Formula, Theory, Remark, W_sep [J m-2]
bilayer GeMn2Se4, ML-r2SCAN+rVV10, this method failed a lab check, 0.328
BL NbBr3, ML-r2SCAN+rVV10, this method failed a lab check, 0.215
BL AuSI, ML-r2SCAN+rVV10, this method failed a lab check, 0.264
BL ZnPTe3, ML-r2SCAN+rVV10, this method failed a lab check, 0.284
BL NaTi2O4(OH), ML-r2SCAN+rVV10, this method failed a lab check, 0.502
BL Ta3WS8, ML-r2SCAN+rVV10, this method failed a lab check, 0.370
BL Cr3Sn4, ML-r2SCAN+rVV10, this method failed a lab check, 0.403
BL LuBiTe3, ML-r2SCAN+rVV10, this method failed a lab check, 0.283